Crystal	Space group	Functional	Hydrostatic bulk modulus [GPa]
Y₄Hf₁₂Mn₃B	P1̄, triclinic	ML-DFT-r2SCAN	85
BaAgZnGa	R3m, rhombohedral	ML-DFT-r2SCAN	44
Y₄HfU₇Sb₈	Cm, monoclinic	ML-DFT-r2SCAN	69
Ti₅Mn₄Sn	P4/mmm, tetragonal	ML-DFT-r2SCAN	84
Y₄P₂Te₂S	C2/m, monoclinic	ML-DFT-r2SCAN	61
FePd2Al4	R-3m	ML-DFT-r2SCAN	133
SrPd₂Ge₂	I4/mmm, tetragonal	ML-DFT-r2SCAN	85
Sr₈As₃P₂	Cmmm, orthorhombic	ML-r2SCAN+rVV10	36
CdVSbF₆	C2/c, monoclinic	ML-r2SCAN+U+rVV10	35
Ca2Ir4Ga3Al	P-4m2	ML-DFT-r2SCAN	130
LaNi₄HgB₃Se₇O₄	P3, trigonal	ML-r2SCAN+U	49
Zr₂Sc₂MnInN₂	P4/mmm, tetragonal	ML-DFT-r2SCAN	128
Nb2Al3Pt3	F-43m	ML-DFT-r2SCAN	189
Ca₂MnTa₂S₈	C2/c, monoclinic	ML-r2SCAN+U	41
Mg₂Zr₂Fe₃B₄	Fmmm, orthorhombic	ML-DFT-r2SCAN	130
Mg₅Sn₃N	P6₃/mcm, hexagonal	ML-DFT-r2SCAN	58